Estimates from a network trained on simulations.

tetragonal magnesium palladium fluoride MgPdF$_{4}$ [I4/mcm], (112) surface, from the bulk band edges by ML-DFT (r2SCAN) => ionization energy 7.26 eV
Cu$_{3}$Au(111) bonded to HfSiO$_{4}$(100) by ML-r2SCAN+rVV10 with HSE06 band edges => electron barrier height 2.75 eV